ML estimates for materials that may not exist:

ML-r2SCAN+rVV10 gives a (100)-oriented ZnHfN2 surface [P21] an ionization potential (IP) of 5.15 eV.
ML-r2SCAN+rVV10 with HSE06 band edges predicts that Mg(0001) on Ga2O3(11−20) (corundum structure) has a ΦBn of 0.05 eV.
ML-r2SCAN+rVV10 predicts that SnO2–Ta2O5–ZnO glass (47 mol% SnO2, 20.5 mol% Ta2O5, 32.5 mol% ZnO) (remark: a learned potential made the glass) has a density ρ of 7.01 g/cm^3.
ML-DFT-HSE06 predicts that Cr on Ga's site in BaGa2Si2O8 [C2/c] (remark: further charges may be stable) has a (+1/0) defect level above the top of the valence band of 2.96 eV.
ML-r2SCAN on a learned potential's paths gives Nb vacancy hopping in Nb3Zn [Pm-3n] (path: the easiest) a migration energy of 0.46 eV.
ML-r2SCAN+rVV10 gives two-layer Ni2BiSe2 (remark: this method failed a lab check) an ideal work of separation of 0.483 J m⁻².
ML-DFT-r2SCAN gives non-crystalline Ni61P23Co16 (remark: a learned potential made the glass) a density ρ of 8.02 g/cm^3.
ML-DFT-r2SCAN predicts that crystalline Pt3W on amorphous HfO2 (remark: a learned potential made the glass; this method failed a lab check) has an effective work function (EWF) of 4.82 eV.
an ML model of a dielectric-dependent hybrid + spin-orbit coupling predicts that the β-Ga1.75Al0.25O3/β-Al2O3 heterojunction on β-Al0.75Ga1.25O3(−201) (remark: this method failed a lab check) has a conduction-band offset (second layer minus the first layer) of 1.61 eV.
ML-DFT-PBEsol gives Zr7Mo5C6N4 [P2/c] a modulus of rigidity (G) of 157 GPa.
ML-DFT-r2SCAN gives Sr2MnCu3Sn4 [P-4m2] a ΔEf of -0.37 eV/atom.
ML-DFT-r2SCAN gives MgBe4O5 [R3m] a modulus of rigidity (G) of 114 GPa.
ML-r2SCAN+rVV10 gives Te26Sb25Y25Si24 glass (remark: a learned potential made the glass) a Young's modulus (Y) of 43.3 GPa.
ML-DFT-r2SCAN gives Ca and Cu on each other's sites in SrCa2Cu [P4/mmm] (charge: 0) a formation energy of a pair of neighbouring anti-site defects of 1.41 eV.
ML-DFT-r2SCAN gives Sr2CoTc3O8 [Cm] (300 K) a κL (isotopically pure) of 3.5 W/(m K).
ML-r2SCAN+U predicts that AuVO4 [Pna21] has a B0 of 22.6 GPa.
ML-r2SCAN+rVV10 predicts that monolayer α-In2Se3 (octahedral In down) on TaS2 has an ideal work of separation (unrelaxed) of 0.26 J m⁻².
ML-DFT-r2SCAN gives the (211) surface of Co4Ga3Ge [Im-3m] a surface formation energy of 1.53 J m⁻².
ML-r2SCAN+rVV10 with HSE06 band edges gives paratellurite-type TeO2(100) with a Fe(110) overlayer a ΦBn of 2.04 eV.
ML-DFT-r2SCAN predicts that a (110)-oriented NaCo4Sn2 surface [P42/mnm] has a surface formation energy of 0.86 J m⁻².
ML-DFT-r2SCAN gives Ba2Au4Zn3Ga [P-6m2] a ΔEf of -0.53 eV/atom.
ML-r2SCAN+rVV10 gives ordered Na0.5Li0.5Se [P-1] a modulus of rigidity (G) of 15.1 GPa.
ML-HSE06 + spin-orbit coupling predicts that Al0.25Ga0.75As/Si on GaAs(001) (remark: this method failed a lab check) has a valence-band offset (first layer minus the second layer) of -0.03 eV.
ML-DFT-r2SCAN predicts that crystalline Zr deposited on HfSiO4 (remark: a learned potential made the glass; this method failed a lab check) has an effective work function (EWF) of 3.91 eV.